ML-r2SCAN+rVV10 predicts that F28 In8 K3 Rb1 [F4̄3m] has an electron effective mass of 0.58 electron masses.

ML-r²SCAN gives Sc7Ag3Ge7O26 [P-1] an electron effective mass of 0.52 electron masses.

ML-r2SCAN+U predicts that Ac1 Co1 O5 Ru1 [P2/c] has an electron effective mass of 2.59 electron masses.

ML-r2SCAN+rVV10 gives C₁₄H₁₅Cl₂MnP₃ [P1̄] an electron effective mass of 7.7 electron masses.

ML-r²SCAN gives Na3 O4 Pa1 [Cmmm] an electron effective mass of 14.2 electron masses.

ML-r2SCAN+rVV10 predicts that C8H12N2NiO4S2 [P21] has an electron effective mass of 16.9 electron masses.

ML-r2SCAN+rVV10 gives Ag1 As2 Ga9 Na2 Sb4 Se6 [P4̄m2] an electron effective mass of 0.086 electron masses.

ML-r²SCAN predicts that Al16 B1 Nd4 O3 S33 Sm3 [P2/c] has an electron effective mass of 1.47 electron masses.

ML-r2SCAN, without spin-orbit coupling, over all directions gives Ca1 K2 Np1 Te4 [P2/m] an electron effective mass of 6.7 electron masses.

ML-r2SCAN+rVV10 predicts that C₁₇H₁₂BrPaO [P1̄] has an electron effective mass of 21.7 electron masses.

ML-r2SCAN+rVV10 predicts that Sr2H30C23O8 [Cc] has an electron effective mass of 8.9 electron masses.

ML-HSE06 with spin-orbit coupling where it matters, over all directions gives K2TaAsO6 [Fm-3m] an electron effective mass of 0.41 electron masses.

ML-r²SCAN gives Al3 As3 Mg2 O19 Te2 [Cm] an electron effective mass of 1.27 electron masses.

ML-r²SCAN predicts that Cs1 Cu1 F3 [P4/mbm] has an electron effective mass of 4.0 electron masses.

ML-r2SCAN+rVV10 gives Cl2 Ge1 I1 K1 [P2₁/m] an electron effective mass of 0.54 electron masses.

ML-r²SCAN gives Mg1 Na2 Se19 Si1 Ti6 [Cm] an electron effective mass of 1.36 electron masses.

ML-r²SCAN gives F7 Hf1 In3 [I4̄2d] an electron effective mass of 0.69 electron masses.

ML-r²SCAN predicts that Ga1 Li3 O3 [R3̄] has an electron effective mass of 0.48 electron masses.

ML-r2SCAN+rVV10 gives MgSe [F-43m] an electron effective mass of 0.222 electron masses.

ML-r2SCAN+U+rVV10 predicts that Cl6 Mg1 Na1 V1 [Pnnn] has an electron effective mass of 14.7 electron masses.

ML-r²SCAN gives Ba3 Cl2 Ho2 O5 [I4/mmm] an electron effective mass of 0.60 electron masses.

ML-r2SCAN+rVV10 predicts that Bi1 H2 In1 O4 [Fddd] has an electron effective mass of 0.60 electron masses.

ML-r2SCAN+rVV10 gives C22H17P [C2] an electron effective mass of 5.2 electron masses.

ML-r²SCAN predicts that Ga6 Ge2 K4 Te17 [Cc] has an electron effective mass of 1.31 electron masses.

ML-HSE06 with spin-orbit coupling where it matters, over all directions gives Sr4IrSn5O16 [Cm] (carriers: electrons) an electron effective mass of 5.7 electron masses.

ML-r2SCAN+U predicts that Mg1 Mn2 O16 P4 Sb2 [P1̄] has an electron effective mass of 1.49 electron masses.

ML-r²SCAN predicts that Ac6 O3 Se9 Tl2 [Cmc2₁] has an electron effective mass of 0.36 electron masses.

ML-r²SCAN predicts that Be1 Cl2 F15 Rb3 [P1̄] has an electron effective mass of 16.0 electron masses.

ML-r²SCAN gives Dy1 S3 Y1 [Pnma] an electron effective mass of 0.69 electron masses.

ML-r²SCAN predicts that C2 N4 O1 Y2 [C2/c] has an electron effective mass of 1.55 electron masses.

ML-r2SCAN+rVV10 gives Cs3Na4Li2As3 [P1] an electron effective mass of 0.210 electron masses.

ML-r²SCAN predicts that Ag10 Li5 O18 Sb3 Sr3 [P3̄1c] has an electron effective mass of 0.46 electron masses.